compound; symmetry; case; method; remark; result
SrCa2MgNi; P4/mmm; -; ML-r2SCAN; -; plasma frequency 3.45 eV
ScIn3Se6; P-31m; -; ML-HSE06; -; predicted band gap 1.63 eV
YSc2Sn3Ge2Rh; R-3m; -; ML-r2SCAN; -; formation energy -0.67 eV/atom
In0.3125Ga0.6875As0.125Sb0.875/GaAs0.25Sb0.75 on AlAs0.25Sb0.75(001); -; -; ML-HSE06 + spin-orbit coupling; this method failed a lab check; electron barrier from the first layer into the second -0.03 eV
NdTaO4; I4_1/a; (001) surface; ML-r2SCAN; 4f levels left out; ionization potential 7.30 eV
P63/mcm Sc5Ge3(0001) on I-42d AgAlSe2(101); -; -; ML-r2SCAN+rVV10 with HSE06 band edges; this method failed a lab check; electron barrier 0.42 eV
NdY3Si2O10; Cm; at 300 K; ML-r2SCAN+U; -; isotopically pure lattice thermal conductivity 2.50 W/(m K)
BaPbGeO4; P2_12_12_1; (111) surface; an ML model of the study of adsorption in HSE06 (starting from r2SCAN's structures); -; adsorption energy of H by HSE06 0.10 eV